Rough figures, taken from calculations and perturbed at random

At the approximate HSE06 level, Li substituting for Al in wurtzite AlN (P63mc) shows a 0/-1 ionization level above the VBM of 1.03 eV.

According to approximate HSE06, P substituting for Si paired with the P_Si substitutional defect at nearest-neighbour distance in α-quartz SiO2 (remark: the host may rearrange around P_Si–P_Si(0)) has a (+2/0) level measured from the valence band maximum of 4.19 eV.

According to approximate HSE06, the Y_Al-Zn_Al pair in α-Al2O3 (R-3c) has a location of ε(0/-1) above the valence band edge of 1.21 eV.

According to approximate HSE06, the nearest-neighbour configuration of a vacancy on the B sublattice and Al at a site normally held by B in h-BN (P63/mmc) (remark: Al_B–v_B(0) has rearranged away from the named sites) has a position of the 0/-1 level above the VBM of 2.63 eV.

According to approximate HSE06, hafnium on the zirconium site beside carbon in place of one oxygen atom in monoclinic ZrO2 (P21/c) has a +4/+3 charge-state transition energy above the VBM of 2.89 eV.

At the approximate HSE06 level, a single Te atom replacing Si next to substitutional Pt on the Si site in diamond cubic Si (Fd-3m) shows a +1/0 thermodynamic level (from VBM) of 0.6 eV.

At the approximate HSE06 level, a nearest-neighbor pair of a missing gallium atom and calcium in place of one gallium atom in wurtzite GaN (P63mc) (remark: Ca_Ga–v_Ga(+1) can rearrange into a lower defect; the host may rearrange around Ca_Ga–v_Ga(+1); the host may rearrange around Ca_Ga–v_Ga(0); Ca_Ga–v_Ga can rearrange into a lower defect) shows a transition level above valence band (+1/0) of 1.11 eV.

According to approximate HSE06, a complex of magnesium on the silicon site and interstitial oxygen in 4H-SiC has a transition level for +1/0 relative to the VBM of -0.5 eV.

According to approximate HSE06, fluorine in place of one oxygen atom next to titanium substituting for magnesium in rock-salt MgO (remark: at or just beyond a band edge in HSE06) has a transition level above valence band (0/-1) of 6.54 eV.

At the approximate HSE06 level, a complex of a Ca_Hf substitution and nitrogen in place of one oxygen atom in monoclinic HfO2 (P21/c) shows a thermodynamic +3/+2 level above the valence band of 0.89 eV.

At the approximate HSE06 level, Be on C's site in cubic diamond (C) shows a -1/-2 charge-state transition energy above the VBM of 2.44 eV.

At the approximate HSE06 level, the C_O-Fe_Ga complex in β-Ga2O3 (C2/m) shows a +3/+1 ionization level above the VBM of 2.1 eV.

According to approximate HSE06, the nearest-neighbour pair of an empty Si lattice site and one B atom in place of a host Ge atom in SiGe, ordered as zinc blende (the real alloy is random) has a ε(-1/-2) − E_V of 0.72 eV.

At the approximate HSE06 level, substitutional nitrogen on the phosphorus sublattice paired with oxygen substituting for phosphorus in zinc-blende GaP shows a ε(+1/0) referenced to the valence band edge of 1.32 eV.

According to approximate HSE06, an empty Se lattice site and a single Se vacancy side by side in 2H-WSe2 has a position of the 0/-1 level above the VBM of 0.82 eV.

According to approximate HSE06, Te on As's site next to a vacancy of Al in zinc-blende AlAs (F-43m) has a transition level for +1/0 relative to the VBM of 0.37 eV.

According to approximate HSE06, Al on the Sn site next to In replacing a Sn atom in rutile SnO2 (remark: Al_Sn–In_Sn(+2) can rearrange into a lower defect; the host may rearrange around Al_Sn–In_Sn(+2); the host may rearrange around Al_Sn–In_Sn(+1)) has a +2/+1 thermodynamic level (from VBM) of 0.55 eV.

At the approximate HSE06 level, a nearest-neighbor pair of a H atom at an interstitial site and a missing Ti atom in anatase TiO2 (remark: the host may rearrange around v_Ti–H_i(+1)) shows a +1/-3 level relative to the VBM of 1.92 eV.

According to approximate HSE06, the nearest-neighbour pair of C substituting for N and Mg occupying one Si site in β-Si3N4 (remark: C_N–Mg_Si can rearrange into a lower defect) has a thermodynamic charge transition level (+1/0) from the valence band of 0.66 eV.

At the approximate HSE06 level, N on the O site next to a Si atom occupying a Hf site in hafnon (HfSiO4) shows an energy of the +3/+1 transition above the valence band top of 1.69 eV.

At the approximate HSE06 level, the H interstitial with the As-on-B substitution as its nearest neighbour in cubic BAs (F-43m) shows a ε(+1/0) above the valence band maximum of 1.43 eV.

According to approximate HSE06, the N_S-Nb_W complex in tungstenite (WS2) (P63/mmc) has a 0/-1 thermodynamic level (from VBM) of 0.34 eV.

At the approximate HSE06 level, the N_O-Si_In complex in bixbyite In2O3 (remark: the host may rearrange around N_O–Si_In(+2)) shows a +3/+2 level relative to the VBM of 1.38 eV.

According to approximate HSE06, the V_Ge-H_i complex in diamond-cubic Ge (Fd-3m) has a -2/-3 thermodynamic level (from VBM) of 0.85 eV.

According to approximate HSE06, the Al_Hf-Sr_Hf complex in HfZrO4 (Pc) (an ordered alloy) (remark: the host may rearrange around Al_Hf–Sr_Hf(0); the host may rearrange around Al_Hf–Sr_Hf(-1)) has a thermodynamic charge transition level (0/-1) from the valence band of 0.91 eV.

According to approximate HSE06, P on the Si site in zircon-type ZrSiO4 (remark: some electrons of P_Si(-3) may be the host's own) has a transition level above valence band (-1/-3) of 6.02 eV.

At the approximate HSE06 level, silicon substituting for yttrium paired with silicon at an yttrium site in cubic Y2O3 (remark: the host may rearrange around Si_Y–Si_Y(0)) shows a E(+2/0) − E_VBM of 4.04 eV.

At the approximate HSE06 level, K at a Sn site beside In at a Sn site in α-SnO (P4/nmm) shows a thermodynamic 0/-2 level above the valence band of 0.22 eV.

At the approximate HSE06 level, a complex of one Mg atom in place of a host Ti atom and substitutional Na on the Sr site at nearest-neighbour separation in tetragonal SrTiO3 (I4/mcm) (remark: sensitive to the host's soft mode; the perfect host can distort, which the reference lacks; the host may rearrange around Mg_Ti–Na_Sr(0); the host may rearrange around Mg_Ti–Na_Sr(-1)) shows a position of the 0/-1 level above the VBM of 0.29 eV.

According to approximate HSE06, the Si_Ga-H_i pair in ZB GaAs has a ε(+2/0) − E_V of 0 eV.